Machine-learning estimates, not calculations

* orthorhombic Ga(100)/tetragonal CuAl2(101): ML-r²SCAN+rVV10 work of separation 1.76 J m-2
* tetragonal BaTiO3(100)/cubic MgSe2(100): ML-r²SCAN+rVV10 work of separation 0.71 J m-2
* orthorhombic Ca2Sn(001)/cubic LiBr(100): ML-r²SCAN+rVV10 work of separation 0.5 J m-2
* cubic Al(100)/tetragonal KGa3(112): ML-r²SCAN+rVV10 (remark: this method failed a lab check: work of separation) work of separation 1.4 J m-2
* monoclinic As2Te3(001)/orthorhombic SrCaGe(001): ML-r²SCAN+rVV10 work of separation 1.3 J m-2
* trigonal CaMg2N2(0001)/cubic HgF2(111): ML-r²SCAN+rVV10 work of separation 2.26 J m-2
* Fm-3m CaSe(100) on I-42d MgGeAs2(001): ML-r²SCAN+rVV10 work of separation 0.64 J m-2
* hexagonal TaS2(0001)/cubic LaSn3(111): ML-r²SCAN+rVV10 work of separation 1.29 J m-2
* orthorhombic Co2Si(100)/hexagonal Cr2AlC(0001): ML-r²SCAN+rVV10 work of separation 5.16 J m-2
* cubic Pd(111)/tetragonal W5Si3(110): ML-r²SCAN+rVV10 work of separation 4.89 J m-2
* Fm-3m Cu(111) on I4/mmm Bi2O2Te(112): ML-r²SCAN+rVV10 (remark: this method failed a lab check: work of separation) work of separation 1.25 J m-2
* orthorhombic Cu3Sn(001)/hexagonal InN(11-20): ML-r²SCAN+rVV10 (remark: this method failed a lab check: work of separation) work of separation 1.47 J m-2
* Ni(001) on Co-ended CoSi(111) (FeSi structure): ML-r²SCAN+rVV10 (remark: this method has passed no lab check, and failed one on pairs that react) work of separation 4.03 J m-2
* hexagonal Ti3Al(10-10)/cubic NiAl(111): ML-r²SCAN+rVV10 work of separation 4.13 J m-2
* cubic NiAl(110)/cubic Ti3AlC(100): ML-r²SCAN+rVV10 work of separation 3.13 J m-2
* hexagonal NbAu2(11-20)/cubic LaNi2(100): ML-r²SCAN+rVV10 work of separation 3.36 J m-2